Within ML-r2SCAN, amorphous SiO2/HfO2 with an oxide layer of 75% Nd and 25% Lu (remark: a learned potential made the glass; this method failed a lab check; the HfO2 is largely crystalline) is found to have a ΔVt of -0.497 V.

ScPaS4 [R-3m] was studied in ML-r2SCANh, where its static relative permittivity equals 27.4.

Within ML-r2SCAN with HSE06 band edges, the LaPd3/silicon (001) interface (remark: this method failed a lab check) is found to have a Schottky barrier to the conduction band of 0.47 eV.

Within ML-r2SCAN with HSE06 band edges, a P-for-C substitution (P_C) in dimagnesium tricarbide [Pnnm] (remark: further charges may be stable) is found to have a (1+/0) CTL above the VBM of 1.52 eV.

Ba2HfS4 (001) (I4/mmm) covered by Ru2Si (001) (Pnma) was studied in ML-r2SCAN+rVV10 (remark: this method failed a lab check), where its work per unit area to separate the interface into two free surfaces equals 1.28 J/m2.

The (011) surface of Ra2AlO4 [P21/c] (from the bulk band edges) was studied in ML-r2SCAN+U, where its E_vac − E_VBM equals 4.31 eV.

Mn8Nb3Fe3 [P21] was studied in ML-r2SCAN, where its bulk modulus K equals 107 GPa.

Within ML-r2SCAN, amorphous SiO2/HfO2 with a mixed-oxide dipole layer (75% In, 25% Ta) (remark: a learned potential made the glass; this method failed a lab check; the HfO2 is largely crystalline) is found to have a ΔVt of -0.116 V.